Surrogate-model predictions

- o-HfO2 (space group Pca21), Ta on Hf's site next to interstitial C: estimated HSE06 complex binding energy for total charge +1 0.55 eV